Estimates, from a fitted model

Correction: the ML-estimated band gap of Rb3.35Dy2Cu0.65Se5 is 2.1 electron volts.